Compound  Theory  Remark  Electron barrier [eV]
BaGeO3 (001) [P212121] covered by Zr5Al3C (10-10) [P63/mcm], coincidence cell 2  ML-r²SCAN+rVV10 with HSE06 band edges  this method failed a lab check  0.32
Bi2O2Se (103) [I4/mmm] covered by Mo (110) [Im-3m], coincidence cell 2  ML-r²SCAN+rVV10 with HSE06 band edges  this method failed a lab check  -0.50
S4O9 (0001) [R-3] covered by TiN (100) [Fm-3m]  ML-r²SCAN+rVV10 with HSE06 band edges  this method failed a lab check  1.36
La2O3 (110) [Ia-3] covered by ZrW2 (110) [Fd-3m]  ML-r²SCAN+rVV10 with HSE06 band edges  this method failed a lab check  0.93
GeO2 (10-11) [P3121] covered by TaSe3 (10-1) [P21/m]  ML-r²SCAN+rVV10 with HSE06 band edges  this method failed a lab check  1.37
Fm-3m InTe(111) on Im-3 CoSb3(110)  ML-r²SCAN+rVV10 with HSE06 band edges  this method failed a lab check  0.68
SrMg2As2 (10-11) [P-3m1] covered by V8N (110) [P42/mnm], coincidence cell 3  ML-r²SCAN+rVV10 with HSE06 band edges  this method failed a lab check  0.24
TiO2 (100) [P42/mnm] covered by Co2FeGa (110) [Fm-3m]  ML-r²SCAN+rVV10 with HSE06 band edges  this method failed a lab check  0.56
Pm-3m NiAl(110) on Pnma Ca2Sn(001)  ML-r²SCAN+rVV10 with HSE06 band edges  this method failed a lab check  0.44
Ba2ZnAs2 (010) [Ibam] covered by Pt2Si (100) [I4/mmm]  ML-r²SCAN+rVV10 with HSE06 band edges  this method failed a lab check  0.45
NdRhO3 (100) [Pnma] covered by RuO2 (110) [P42/mnm]  ML-r²SCAN+rVV10 with HSE06 band edges  this method failed a lab check; 4f levels left out  1.32
Fm-3m Al(111) on Fm-3m KF(100)  ML-r²SCAN+rVV10 with HSE06 band edges  this method failed a lab check  2.16